Estimated by a model fitted to DFT

[surrogate r2SCAN] CdTe (space group F-43m), Ta migration by the interstitial mechanism, zinc-blende, charge +2: migration barrier = 1.21 eV
[estimated HSE06] wurtzite AlN (space group P63mc), Nb on Al's site next to Si on N's site: binding energy for Nb_Al²⁺ + Si_N⁻ → (Nb_Al–Si_N)⁺ (positive means attraction) = 2.31 eV
[estimated HSE06] m-ZrO₂, Hf on the Zr site next to Mn in an interstitial position: binding energy for Hf_Zr⁰ + Mnᵢ⁻ → (Hf_Zr–Mnᵢ)⁻ (positive means attraction) = 0.08 eV
[estimated HSE06] monoclinic HfO₂, Si on the Hf site next to vanadium in an interstitial position: binding energy for Si_Hf⁻ + vanadiumᵢ⁻ → (Si_Hf–vanadiumᵢ)²⁻ (positive means attraction) = 1.49 eV
[ML-predicted HSE06] BN (space group P63/mmc), Pd migration by the interstitial mechanism, hexagonal, charge +1: migration barrier = 0.22 eV
[estimated r2SCAN] ZrSiO₄ (space group No. 141), interstitial vanadium diffusion, zircon-type, doubly positive: migration barrier = 0.91 eV
[ML-estimated HSE06] alpha-quartz SiO₂, Ca on the Si site next to Y on the Si site: binding energy for Ca_Si²⁻ + Y_Si⁻ → (Ca_Si–Y_Si)³⁻ (positive means attraction) = -1.47 eV
[surrogate HSE06] SiC (space group No. 186), vacancy-mediated S diffusion on the C sublattice, 4H, singly positive: migration barrier = 4.23 eV
[estimated HSE06] hexagonal La2O3 (space group P-3m1), B on La's site next to Ti on La's site (remark: shallow levels aren't counted): transition level ε(4+/3+) measured from the VBM = 0.11 eV
[surrogate HSE06] rutile SnO₂ (space group No. 136), Mg on the Sn site next to Zn on the Sn site (remark: shallow levels aren't counted): transition level ε(-/2-) measured from the VBM = 1.53 eV
[ML-HSE06] α-SnO (space group P4/nmm), Cu on Sn's site next to interstitial O (remark: shallow levels aren't counted): transition level ε(0/-) measured from the VBM = 0.34 eV
[estimated HSE06] Si, Co in an interstitial position next to Cu in an interstitial position: binding energy for Coᵢ⁰ + Cuᵢ⁰ → (Coᵢ–Cuᵢ)⁰ (positive means attraction) = 0.64 eV
[ML-HSE06] InP, Sn on the In site next to Fe in an interstitial position: binding energy for Sn_In⁺ + Feᵢ⁺ → (Sn_In–Feᵢ)²⁺ (positive means attraction) = -0.35 eV
[ML-predicted r2SCAN] Ga2O3 (space group C2/m), Cd migration by the interstitial mechanism, β-phase, charge +2: migration barrier = 0.58 eV
[surrogate HSE06] cubic Y₂O₃ (space group No. 206), Cl on the O site next to N in an interstitial position: binding energy for Cl_O⁺ + Nᵢ⁺ → (Cl_O–Nᵢ)²⁺ (positive means attraction) = -0.07 eV
[ML-estimated HSE06] CuAu-I ordered InGaAs₂ (space group No. 115), I on the As site next to interstitial As, compositionally ordered alloy (remark: shallow levels aren't counted): transition level ε(3+/2+) measured from the VBM = 0.25 eV
[ML-estimated HSE06] β-Si₃N₄, B on the Si site next to Ba on the Si site: binding energy for neutral pair from neutral constituents (positive means attraction) = 1.87 eV
[surrogate HSE06] c-In₂O₃, In vacancy defect next to Fe in an interstitial position: binding energy for Vac_In³⁻ + Feᵢ²⁺ → (Vac_In–Feᵢ)⁻ (positive means attraction) = 4.6 eV
[ML-HSE06] zinc-blende GaAs (space group F-43m), Ca on Ga's site next to La on Ga's site: binding energy for neutral pair from neutral constituents (positive means attraction) = 0.07 eV
[ML-predicted HSE06] rutile GeO₂ (space group No. 136), W on the Ge site next to Li in an interstitial position (remark: shallow levels aren't counted): transition level ε(2+/+) measured down from the CBM = 0.93 eV
[estimated HSE06] ZnO, Al on the Zn site next to Si on the O site (remark: shallow levels aren't counted): transition level ε(5+/3+) measured from the VBM = 0.19 eV
[ML-r2SCAN] MgO, vacancy-mediated Ba diffusion on the Mg sublattice, doubly negative: migration barrier = 2.79 eV
[ML-predicted HSE06] cubic CaF₂, K on the Ca site next to Mo on the Ca site (remark: shallow levels aren't counted): transition level ε(2+/+) measured down from the CBM = 8.79 eV
[ML-estimated HSE06] InGaZnO₄ (space group No. 10), Re on the Ga site next to a Zn vacancy defect, compositionally ordered alloy: binding energy for Re_Ga⁴⁺ + Vac_Zn²⁻ → (Re_Ga–Vac_Zn)²⁺ (positive means attraction) = 3.23 eV